* Ni2Ir6Te (nickel iridium telluride) (C2/m): ML-DFT-PBEsol ρ_calc 17.7 g/cm3
* amorphous Si42Ca26Mo20B12 oxide: ML-r2SCAN+rVV10 (remark: a learned potential made the glass) cation coordination number (mean) 4.73
* orthorhombic dicalcium germanide: ML-DFT (r2SCAN) c_V(298 K) 0.469 J g⁻¹ K⁻¹
* Ge2TeS2 (Cc): ML-r2SCAN+rVV10 and r2SCAN highest longitudinal-optic (LO) polar mode frequency 411 cm⁻¹
* NaLaZr11Te6C2 (P4/nmm): ML-DFT (r2SCAN) net spin moment 0.000 μB/atom
* amorphous Si71H25O4 at 1.941 g/cm³: ML-r2SCAN+rVV10 (remark: a learned potential made the glass; the potential biases the coordination) mean coordination number 3.8
* Ba2Cu2NpSe5 (barium copper neptunium selenide) (P2_13): ML-DFT (r2SCAN) CB1–CB2 separation within the CBM spin channel 0.00 eV
* Tc(0001) [P6_3/mmc]/CdSe(100) [F-43m] interface: ML-r2SCAN+rVV10 interface dipole barrier -0.57 eV
* CsAg2HfF8 (cesium silver hafnium fluoride) (C2/m): ML-DFT (r2SCAN) second-order elastic constant C66 6.7 GPa
* Mg2Au6Al intermetallic (P4_2/mnm): ML-DFT (r2SCAN) reflectivity at 550 nm 77.3 %
* Ba4Zn5Sb2As8 (Cc): ML-r2SCAN+rVV10 m*_DOS,h 1.08 m0
* NaAg3TiS4 (sodium silver titanium sulfide) (P-43m): ML-DFT (r2SCAN) E(VB) − E(VB−1) 0.001 eV
* PtSi3 (platinum silicide) (Cmce), neutral vacant silicon site, at the Si-rich extreme: ML-DFT (r2SCAN) formation energy of the unrelaxed defect 1.34 eV
* Tl2CeAlCl6 (thallium cerium aluminum chloride) (R-3): ML-r2SCAN+rVV10 shifted to the HSE06 gap refractive index n in the crystallographic c direction at λ = 589 nm 1.83
* NaGeON (Pca2_1): ML-DFT (r2SCAN) maximum phonon gap width Δω_max 129 cm⁻¹
* Sc3Zn2Ga intermetallic (Cmmm): ML-DFT (r2SCAN) volume-normalised absorption cross-section of a small spherical particle in water over 400–700 nm 15.4 μm²/μm³
* Mg6Al5 intermetallic (Immm): ML-DFT (r2SCAN) E_coh 2.52 eV atom⁻¹
* Li2SrThF8 (lithium strontium thorium fluoride) (C2/m): ML-r2SCAN shifted to the HSE06 gap refractive-index anisotropy at 589 nm 0.0214
* CaRh2Ge6 (calcium rhodium germanide) (P6/mmm): ML-DFT (r2SCAN) E_coh 4.33 eV atom⁻¹
* CuTi4O9 (copper titanium oxide) (P321): ML-DFT (r2SCAN) wavenumber of the most intense infrared band 282 cm⁻¹
* Y3Ho4Au3S12 (yttrium holmium gold sulfide) (P-1): ML-r2SCAN + spin-orbit coupling spin-splitting parameter α of the valence band 0.0000 eV Å
* Cs3Ag3P2 (cesium silver phosphide) (R-3m): ML-r2SCAN shifted to the HSE06 gap long-wavelength birefringence 0.107
* SrIrPtSn intermetallic (C2/m): ML-DFT (r2SCAN) lowest Drude plasma frequency 1.96 eV
* CaAlO(BO3) (Pnma): ML-DFT (r2SCAN) mean phonon frequency 518 cm⁻¹
* Ac2Co2As2O11 (C2): ML-DFT (r2SCAN) gap to the next-higher conduction band 0.21 eV
* Y3Al2Fe2 intermetallic (C2/m): ML-DFT (r2SCAN) universal anisotropy index A^U 1.22
* Rb2LiIn3Te6 (rubidium lithium indium telluride) (Fmmm): ML-r2SCAN+rVV10 net spin moment 0.000 μB/atom
* NpVO3 (neptunium vanadium oxide) (P-1): ML-r2SCAN+U c_V(298 K) 0.309 J g⁻¹ K⁻¹
* SrY2V2 intermetallic (P-3): ML-DFT (r2SCAN) (remark: probably metallic, and in good metals electrons carry most of the heat) lower limit of lattice thermal conductivity 0.433 W/mK
* AgICl2 (R-3m): ML-r2SCAN+rVV10 E(VB) − E(VB−1) 0.016 eV
* PbZrO3(001) [Pbam]/AlF3(10-14) [R-3c] junction: ML-r2SCAN+rVV10 with HSE06 band edges barrier height for electrons going from the substrate to the film -2.22 eV
* Tb2SeS (R-3m): ML-r2SCAN+rVV10 phonon cutoff frequency 300 cm⁻¹